Estimated by a model fitted to DFT

Compound, Functional, Remark, W_sep [J m-2]
Ag (110) on V3B4 (001), ML-estimated r²SCAN+rVV10, -, 3.03
film of Ir (111) on Ti-terminated Ti3AlC2 (0001), ML-estimated r²SCAN+rVV10, "this method has passed no lab check, and failed one on pairs that react", 6.04
CuAl (11-2) on Mo (110), ML-estimated r²SCAN+rVV10, -, 4.11
CoGa (110) on TaIr3 (100), ML-estimated r²SCAN+rVV10, -, 4.75
Li2Te (111) on Sr2NI (10-14), ML-estimated r²SCAN+rVV10, -, 0.69
Pnma Pt3Ge2(001) on I41/amd Mo2N(100), ML-estimated r²SCAN+rVV10, -, 2.39
I4/mcm TiSb2(101) on I4/mcm Hf2Ge(112), ML-estimated r²SCAN+rVV10, -, 2.54
Im-3m W(111) on Pm-3m VTc(111), ML-estimated r²SCAN+rVV10, -, 8.28
Pm-3m Ti3InN(100) on P42/nmc ZrO2(001), ML-estimated r²SCAN+rVV10, this method failed a lab check: work of separation, 2.04
Mg (10-10) on B6O (0001), ML-estimated r²SCAN+rVV10, this method failed a lab check: work of separation, 2.4
FePt (100) on AlP (110), ML-estimated r²SCAN+rVV10, this method failed a lab check: work of separation, 2.42
Ni3Si (111) on PdCoO2 (01-15), ML-estimated r²SCAN+rVV10, -, 2.77